Estimates for ideal, clean interfaces

ML-estimated r²SCAN+rVV10 gives tetragonal W2B(101) on cubic ZrRu(100) a work of separation per unit area of 5.6 J m-2.

ML-estimated r²SCAN+rVV10 gives cubic PtSn2(110) on tetragonal BaO2(001) (remark: this method failed a lab check: work of separation) a work of separation per unit area of 0.52 J m-2.

ML-estimated r²SCAN+rVV10 predicts that hexagonal K3Sb(10-11) on tetragonal Cs2HgO2(110) has a work of separation per unit area of 0.4 J m-2.

ML-estimated r²SCAN+rVV10 gives In(101) on Sc2O3(110) (bixbyite structure) (remark: this method failed a lab check: a work of adhesion's change between two substrates) an interface separation energy of 0.76 J m-2.

ML-estimated r²SCAN+rVV10 predicts that Pmmn RuB2(110) on P63/mmc Ti2AlN(0001) has a work of separation per unit area of 5.35 J m-2.

ML-estimated r²SCAN+rVV10 gives cubic LaNi2(110) on cubic K2S(110) (remark: this method failed a lab check: work of separation) a work of separation per unit area of 0.96 J m-2.

ML-estimated r²SCAN+rVV10 predicts that cubic Co2MnSi(110) on tetragonal MgGeP2(001) (remark: this method failed a lab check: work of separation) has a work of separation per unit area of 2.44 J m-2.

ML-estimated r²SCAN+rVV10 gives trigonal Ni2In3(01-11) on InSe(0001) [P-6m2] (remark: this method failed a lab check: work of separation) a work of separation per unit area of 0.45 J m-2.

ML-estimated r²SCAN+rVV10 gives hexagonal LiO(0001) on rhombohedral CrCl3(0001) a work of separation per unit area of 0.38 J m-2.

ML-estimated r²SCAN+rVV10 gives cubic Cr(100) on cubic ZnGa2O4(100) (remark: this method failed a lab check: work of separation) a work of separation per unit area of 3.21 J m-2.

ML-estimated r²SCAN+rVV10 predicts that orthorhombic Ta3S2(010) on hexagonal YSi2(10-11) has a work of separation per unit area of 0.57 J m-2.

ML-estimated r²SCAN+rVV10 gives monoclinic CoGe(110) on tetragonal CuAl2(110) a work of separation per unit area of 3.31 J m-2.

ML-estimated r²SCAN+rVV10 predicts that tetragonal Sn(101) on cubic Nb3Sn(110) has a work of separation per unit area of 3.5 J m-2.

ML-estimated r²SCAN+rVV10 gives cubic CuAu3(111) on hexagonal Ru(10-11) a work of separation per unit area of 3.56 J m-2.

ML-estimated r²SCAN+rVV10 predicts that hexagonal Nb5N6(10-10) on orthorhombic Cu3Al(001) has a work of separation per unit area of 2.96 J m-2.

ML-estimated r²SCAN+rVV10 predicts that hexagonal MnTe(0001) on cubic AlAs(111)B has a work of separation per unit area of 0.77 J m-2.